Estimated by a model fitted to DFT

At the ML-r2SCAN+rVV10 level, η′-Cu6Sn5 (001)/PuBr3-type DyCl3 (001) (remark: this method failed a lab check: work of separation) shows a W_sep of 0.4 J/m^2.
At the ML-r2SCAN+rVV10 level, perovskite SrBiO3 (011)/SiC (111)B [F-43m] shows a W_sep of 2.7 J/m^2.
According to ML-r2SCAN+rVV10, tetragonal CrO2 (100)/perovskite Ti3AlC (100) has a W_sep of 3.9 J/m^2.
According to ML-r2SCAN+rVV10, cubic Yb (110)/orthorhombic IrSi (011) has a W_sep of 2.9 J/m^2.
According to ML-r2SCAN+rVV10, B20 PdGa (111)/fcc Pd (111) has a W_sep of 3.4 J/m^2.
According to ML-r2SCAN+rVV10, cubic ZrC (100)/MoSi2-type OsAl2 (101) (remark: this method failed a lab check: work of separation) has a W_sep of 2.5 J/m^2.
At the ML-r2SCAN+rVV10 level, chalcopyrite ZnSnSb2 (110)/cuprite Cu2O (110) shows a W_sep of 1.4 J/m^2.
According to ML-r2SCAN+rVV10, I41/amd Mo2N(001) on R-3m PdCoO2(01-12) has a W_sep of 2.6 J/m^2.
According to ML-r2SCAN+rVV10, cubic SrSe (100)/trigonal B2O3 (01-11) has a W_sep of 0.5 J/m^2.
According to ML-r2SCAN+rVV10, cubic PtAl (110)/tetragonal SnO2 (110) (remark: this method failed a lab check: work of separation) has a W_sep of 2 J/m^2.
At the ML-r2SCAN+rVV10 level, Fddd Sc2S3(001) on R-3m RbNdO2(0001) shows a W_sep of 0.4 J/m^2.
At the ML-r2SCAN+rVV10 level, bcc Cs (110)/hexagonal MgB2 (10-10) shows a W_sep of 0.9 J/m^2.
At the ML-r2SCAN+rVV10 level, trigonal Ti2O (01-11)/rhombohedral TlBiTe2 (01-12) (remark: this method failed a lab check: work of separation) shows a W_sep of 1.5 J/m^2.
According to ML-r2SCAN+rVV10, a Co (0001)/corundum-type In2O3 (0001) stack (remark: this method failed a lab check: a work of adhesion's change between two substrates) has a W_sep of 1.3 J/m^2.
At the ML-r2SCAN+rVV10 level, I4/mmm WSi2(001) on P-4m2 InGaSb2(100) [zincblende (110)] (remark: this method failed a lab check: work of separation) shows a W_sep of 1.4 J/m^2.
According to ML-r2SCAN+rVV10, orthorhombic YF3 (010)/cubic PbS (100) has a W_sep of 0.3 J/m^2.
At the ML-r2SCAN+rVV10 level, I4/mcm CoSn2(110) on P-3m1 BaMg2As2(10-11) (remark: this method failed a lab check: work of separation) shows a W_sep of 0.9 J/m^2.
According to ML-r2SCAN+rVV10, MAX-phase Zr2InN (0001)/c-BN (111)A (remark: this method failed a lab check: work of separation) has a W_sep of 4.1 J/m^2.
At the ML-r2SCAN+rVV10 level, orthorhombic TiSi (110)/CsCl-type TlCl (100) (remark: this method failed a lab check: work of separation) shows a W_sep of 0.8 J/m^2.
At the ML-r2SCAN+rVV10 level, hexagonal Ru (0001)/tetragonal Na2HgO2 (110) (remark: this method failed a lab check: work of separation) shows a W_sep of 2.4 J/m^2.
At the ML-r2SCAN+rVV10 level, cubic RbCl (100)/orthorhombic Ba2ZnAs2 (010) shows a W_sep of 0.6 J/m^2.
According to ML-r2SCAN+rVV10, wurtz-stannite AgCd2GaS4 (100)/cubic GaAs (110) has a W_sep of 0.7 J/m^2.
According to ML-r2SCAN+rVV10, hexagonal Hf2S (0001)/α-Ti3AlC2 (0001) has a W_sep of 3.6 J/m^2.
According to ML-r2SCAN+rVV10, C2/m Ni3Sn4(001) on Cc Ga2Se3(010) (remark: this method failed a lab check: work of separation) has a W_sep of 1 J/m^2.
At the ML-r2SCAN+rVV10 level, C2/c Cu6Sn5(001) on Fm-3m Pb(100) shows a W_sep of 1.3 J/m^2.
At the ML-r2SCAN+rVV10 level, AlB2-type YbSi2 (11-21)/cubic SrTl (100) shows a W_sep of 1.6 J/m^2.
At the ML-r2SCAN+rVV10 level, a Ca (001)/V-terminated V2AlC (0001) stack (remark: this method has passed no lab check, and failed one on pairs that react) shows a W_sep of 2.1 J/m^2.
According to ML-r2SCAN+rVV10, orthorhombic YSi (111)/hexagonal Sr (0001) has a W_sep of 1.2 J/m^2.
At the ML-r2SCAN+rVV10 level, cubic LaSe (100)/half-Heusler YNiSb (110) (remark: this method failed a lab check: work of separation) shows a W_sep of 1.5 J/m^2.
According to ML-r2SCAN+rVV10, orthorhombic RuAs2 (010)/6H SiC (0001)A has a W_sep of 3 J/m^2.
At the ML-r2SCAN+rVV10 level, fluorite-type NiSi2 (111)/cubic CeO2 (111) (remark: this method failed a lab check: work of separation) shows a W_sep of 2.7 J/m^2.
According to ML-r2SCAN+rVV10, orthorhombic FeSe2 (010)/marcasite-type OsSb2 (010) has a W_sep of 0.8 J/m^2.